formula	symmetry	method	highest plasma frequency [eV]
La8P3Te4S	R-3m, rhombohedral	ML-r²SCAN+rVV10	3.06
ordered BiTe0.5Se0.5	I4_1/amd, tetragonal	ML-r²SCAN+rVV10	7.73
Sc2Ti5Ga5Rh2	P4/mmm, tetragonal	ML-r²SCAN	2.53
Sc2Ni4Cu3	C222_1, orthorhombic	ML-r²SCAN	3.42
LaAgZnGa2	I-4m2	ML-r²SCAN	5.70
BaYZn2Hf2	P-3m1	ML-r²SCAN+rVV10	3.41
BaMg4Ag	Pmma, orthorhombic	ML-r²SCAN	4.64
Mg4Pd2Ga3	C2/m, monoclinic	ML-r²SCAN	5.88
SrAg8Al4	I4/mmm, tetragonal	ML-r²SCAN	5.31
Ca3In2Ga3	Cmcm, orthorhombic	ML-r²SCAN	3.52
Zr4AgO	P4/mmm, tetragonal	ML-r²SCAN	3.59
SrRuSn2	P2_1/m, monoclinic	ML-r²SCAN	3.90